Approximate values from a learned model for real and hypothetical materials

Calculations on a (113) slab of intermetallic V2Ru4ZnSc (space group P4/mmm) with ML-DFT-r2SCAN yield a surface energy γ of 2.53 J/m². With ML-r²SCAN+rVV10 with HSE06 band edges, we obtain for Ga(010) on Sc2O3(110) (bixbyite structure) an n-type Schottky barrier height of 2.06 eV. Calculations on the Ni(111)–Mo-ended Mo2B(001) interface with ML-r²SCAN+rVV10 (remark: this method failed a lab check) yield an ideal work of separation (W_sep) of 5.18 J/m². With ML-r²SCAN+rVV10, we obtain for amorphous In56Ga37Sn7 oxide (remark: a learned potential made the glass) a mass density (ρ) of 6.34 g/cm3.